These notes report only estimates from a machine-learned model of what the named methods would give, not calculations or measurements. Some random noise has been added.

The ML-predicted r²SCAN functional places the dopant segregation energy (positive if the dopant prefers the semiconductor interior to every interface site) for nickel at an interstitial site at the Si(111) face beneath a layer of HfNi₂Si₂ (remark: an idealized interface) at -1.6 eV.
Method: ML-predicted r²SCAN; property: best-site segregation energy (interface minus semiconductor interior); structure: one iron atom in an interstitial position at an interface site in the Cd (hcp)/SiGe(110) stack (remark: an idealized interface); value: -0.6 eV.
With the ML-predicted r²SCAN functional, the bulk-to-interface segregation energy for substitutional indium on the Si site where LaGe meets Si(111) (remark: an idealized interface) works out to -1.2 eV.
Here the segregation energy per atom (most stable interface position minus a position inside the semiconductor) for the vanadium interstitial located at the Si(001)/LaGa₂ boundary (remark: an idealized interface) is given by ML-predicted r²SCAN as about -1.44 eV.
